Estimates, from a fitted model

# ML-estimated Debye temperature [K]; ML-estimated formation enthalpy [eV/at.]; ML-estimated room-temperature thermal conductivity [W/(m K)]
Y₂MgGe₂ = 376, -0.85, 13
Cd₀.₉₄Zn₀.₀₆Se = 187, -0.73, 4.3
PrBiSeSO = 216, -1.80, 1.2
Hg₀.₉₈Sb₀.₀₂ = 78.6, -0.02, 13
CeMn2 = 238, -0.13, 5.5
Zr₂Ni₀.₆Mn₀.₄ = 240, -0.28, 5.9
Na₂AlAu = 208, -0.27, 57
VTmGa = 310, -0.45, 6.3